ML estimates:

[ML-DFT (PBEsol)] Sr₃Pd₁₆O₃₂ (#2): shear modulus G = 62 GPa
[ML-r2SCAN meta-GGA] NaBaBiWO₆ (#11): shear modulus G = 27 GPa